# Predictions of a model fitted to DFT for possibly hypothetical materials (not first-principles results)

According to ML-r²SCAN, HfTi3N in No. 190 has a smallest eigenvalue of the unscreened plasma frequency tensor of 1.8 eV.
According to ML-r²SCAN+rVV10 with HSE06 band edges, a ZnSe2(100)/rhombohedral MoS2(0001) stack, coincidence cell 2 has an electron barrier from MoS2 into ZnSe2 of 0.5 eV.
According to ML-r²SCAN, TiCu2Si2 in No. 139 has a maximum Drude plasma frequency of 2.9 eV.
At the ML-r²SCAN+rVV10 level, Y4C5(110) covered by TiIr3(111) shows a shortest nearest-neighbor distance across the interface of 2.0 Å.
According to ML-r²SCAN shifted to the HSE06 gap, Y3Si6N11 in P4bm has an Abbe no. of 32.
At the ML-r²SCAN level, Zr2Mn2Sn in No. 65 shows a maximum Drude plasma frequency of 4.1 eV.
According to ML-r²SCAN, Nb5Zn in Cmmm has a bandgap calculated with spin–orbit coupling (SOC) of 0.0 eV.
At the ML-r²SCAN shifted to the HSE06 gap level, SrMg2Zr2O7 in I4/mmm shows a direct optical absorption coefficient α at λ = 589 nm of 0 per μm.
At the ML-r²SCAN level, UIr3B2 in P6/mmm shows a reflectivity at 633 nm of 56 %.
At the ML-r²SCAN+rVV10 shifted to the HSE06 gap level, Cs2ReCl5F in No. 107 shows a c-axis refractive index at 589 nm of 1.8.
According to ML-r²SCAN, Ge2B in No. 20 has a cohesive energy per atom of 4.4 eV/atom.
According to ML-r²SCAN, BaMn2In5Cu3Pt6 in No. 12 has an imaginary part of the interband dielectric function at 0.5 eV of 87.